Surrogate-model predictions

film of AuZn(110) (Pm-3m) on HfSe3(001) (P21/m) / surrogate r2SCAN+rVV10 (remark: this method failed a lab check: work of separation) / interfacial work of separation: 0.68 J m-2
Pbam Ru5Si3(100) on Pmmn Ag3Sn(021) / surrogate r2SCAN+rVV10 / interfacial work of separation: 2.7 J m-2
film of Rh2P(111) (Fm-3m) on InSb(100) (F-43m) / surrogate r2SCAN+rVV10 (remark: this method failed a lab check: work of separation) / interfacial work of separation: 1.57 J m-2
Re(0001) on Ti-ended CaTiO3(010) (orthorhombic perovskite structure) / surrogate r2SCAN+rVV10 (remark: this method failed a lab check: a work of adhesion's change between two substrates) / interfacial work of separation: 1.68 J m-2
film of ZnSe(100) (F-43m) on CeO2(110) (Fm-3m) / surrogate r2SCAN+rVV10 / interfacial work of separation: 1.15 J m-2
Os(0001) on Mo2N(101) (anti-anatase structure) / surrogate r2SCAN+rVV10 (remark: this method has passed no lab check, and failed one on pairs that react) / interfacial work of separation: 4.53 J m-2
film of K2PtS2(011) (Immm) on AlGaAs2(100) (P-4m2) [zincblende (110)] / surrogate r2SCAN+rVV10 / interfacial work of separation: 0.3 J m-2
film of YCuS2(100) (Pnma) on BiOCl(001) (P4/nmm) / surrogate r2SCAN+rVV10 / interfacial work of separation: 0.41 J m-2
film of Na(110) (Im-3m) on PrMg(100) (Pm-3m) / surrogate r2SCAN+rVV10 / interfacial work of separation: 0.66 J m-2
film of ScB2(11-20) (P6/mmm) on ScB12(110) (Fm-3m) / surrogate r2SCAN+rVV10 / interfacial work of separation: 4.28 J m-2
Pm-3n V3Si(111) on P-3m1 Pd3P2S8(0001) / surrogate r2SCAN+rVV10 (remark: this method failed a lab check: work of separation) / interfacial work of separation: 3.27 J m-2
film of Ti3AlN(110) (Pm-3m) on InGaAs2(112) (P-4m2) [zincblende (110)] / surrogate r2SCAN+rVV10 (remark: this method failed a lab check: work of separation) / interfacial work of separation: 3.19 J m-2
film of TaIr3(100) (Pm-3m) on CoAl(110) (Pm-3m) / surrogate r2SCAN+rVV10 / interfacial work of separation: 5.22 J m-2
P4/mcc NbTe4(111) on R-3c Al2O3(0001) / surrogate r2SCAN+rVV10 (remark: this method failed a lab check: work of separation) / interfacial work of separation: 0.45 J m-2
film of ZrW2(111) (Fd-3m) on HoRh(110) (Pm-3m) / surrogate r2SCAN+rVV10 / interfacial work of separation: 3.92 J m-2
Fm-3m Pt(100) on P6/mmm BaAg5(0001) / surrogate r2SCAN+rVV10 / interfacial work of separation: 3.24 J m-2
Sr(001)/rock salt-structured LiF(001) / surrogate r2SCAN+rVV10 (remark: this method failed a lab check: a work of adhesion's change between two substrates) / interfacial work of separation: 0.24 J m-2
Fd-3m LaNi2(111) on P63mc CdSe(0001)A / surrogate r2SCAN+rVV10 (remark: this method failed a lab check: work of separation) / interfacial work of separation: 1.86 J m-2
film of ThIr5(10-10) (P6/mmm) on PdSi(111) (Pnma) / surrogate r2SCAN+rVV10 / interfacial work of separation: 4.42 J m-2
film of RuSb2(110) (Pnnm) on K3AuO(110) (Pm-3m) / surrogate r2SCAN+rVV10 / interfacial work of separation: 0.81 J m-2
film of ZnSiAs2(100) (I-42d) on La4Ti3O12(10-14) (R-3) / surrogate r2SCAN+rVV10 / interfacial work of separation: 1.22 J m-2
film of Nb2C(201) (Pnma) on SnO2(100) (P42/mnm) / surrogate r2SCAN+rVV10 (remark: this method failed a lab check: work of separation) / interfacial work of separation: 3.48 J m-2
film of TaS2(0001) (P63/mmc) on Gd2BiO2(101) (I4/mmm) / surrogate r2SCAN+rVV10 / interfacial work of separation: 1.53 J m-2
film of YIr2(111) (Fd-3m) on W(110) (Im-3m) / surrogate r2SCAN+rVV10 / interfacial work of separation: 4.38 J m-2
film of Ni5Ge3(110) (C2) on Rb2PtC2(10-10) (P-3m1) / surrogate r2SCAN+rVV10 (remark: this method failed a lab check: work of separation) / interfacial work of separation: 0.66 J m-2
Cd(0001)/YB-terminated aluminium diboride-structured YB2(11−21) / surrogate r2SCAN+rVV10 (remark: this method has passed no lab check, and failed one on pairs that react) / interfacial work of separation: 1.48 J m-2
Pm-3m YZn(100) on Pnma Ru2Si(010) / surrogate r2SCAN+rVV10 / interfacial work of separation: 3.57 J m-2
Pnma HfSi(110) on Immm Sr2PdO3(001) / surrogate r2SCAN+rVV10 (remark: this method failed a lab check: work of separation) / interfacial work of separation: 1.53 J m-2
P3121 GaPO4(10-10) on P42/mnm ZnF2(100) / surrogate r2SCAN+rVV10 / interfacial work of separation: 0.85 J m-2
film of Ge(111) (Fd-3m) on BaB2O4(11-20) (R3c) / surrogate r2SCAN+rVV10 / interfacial work of separation: 0.91 J m-2
film of Cd(0001) (P63/mmc) on CoSi2(111) (Fm-3m) / surrogate r2SCAN+rVV10 / interfacial work of separation: 1.51 J m-2
I4mm Pb2ZrTiO6(110) [perovskite (100)] on Cmcm Sr2Ta2O7(010) / surrogate r2SCAN+rVV10 / interfacial work of separation: 1.3 J m-2